Approximate values from a learned model

formula & space group & method & estimated Eg [eV] \\
\hline
ReW3YCo3Cs8N14 & P1 & ML-HSE06 & 1.7 \\
RhNiLiF6 & P42nm & ML-HSE06 & 4.0 \\
KTe2Pt2S & Cm & ML-HSE06 & 1.0 \\
Nb2CsO6 & Amm2 & ML-HSE06 & 1.5 \\